orthorhombic AsO(PO4) in No. 62 by ML-DFT-HSE06 -> electronic permittivity 2.93
tetragonal Ga32BiAs8P23 in No. 111 by ML-r2SCANh -> electronic permittivity 9.7
orthorhombic In12Ga4Rh2O15 in No. 31 by ML-HSE06, on the structure from r2SCAN -> electronic permittivity in HSE06 6.17
orthorhombic LiGaCl3 in No. 62 by ML-DFT-HSE06 -> electronic permittivity 3.08
pyrochlore Nd2Zr2O7 by ML-DFT-r2SCAN -> electronic permittivity 4.44
rhombohedral ScGa(NdO3)2 in No. 148 by ML-DFT-r2SCAN -> electronic permittivity 4.55
BaGdAgSe3 in Cmcm by ML-r2SCAN and r2SCAN+rVV10 -> electronic permittivity 6.74
orthorhombic RbAl(BH4)4 in No. 70 by ML-DFT-r2SCAN -> electronic permittivity 2.26
BiCoF6 in P-1 by ML-r2SCAN+U and HSE06 -> electronic permittivity 2.94
tetragonal Ba2SrYZr2SbO11 in No. 131 by ML-DFT-HSE06 -> electronic permittivity 3.94
trigonal Rb2AgInSb2Ge2Se4 in No. 164 by ML-DFT-r2SCAN -> electronic permittivity 9.5
rhombohedral Rb2PbTe3O12 in No. 166 by ML-DFT-r2SCAN -> electronic permittivity by r2SCAN 3.77
triclinic Co5P4W5S6O40 in No. 1 by ML-r2SCAN+U and HSE06 -> electronic permittivity 3.28
orthorhombic Tl4BaS7 in No. 31 by ML-DFT-HSE06 -> electronic permittivity 6.59
Ca3Sc2O5Se in P4/mmm by ML-DFT-HSE06 -> electronic permittivity 4.21
tetragonal Ca2ZrSi8O20 in No. 97 by ML-DFT-HSE06 -> electronic permittivity 2.48